Formula & Space group & Method & Remark & Highest optical phonon frequency at Γ [cm⁻¹] \\
\hline
hexagonal NaAl2In4AgO10 & P-6m2, No. 187 & ML-r2SCAN & without LO-TO splitting & 763 \\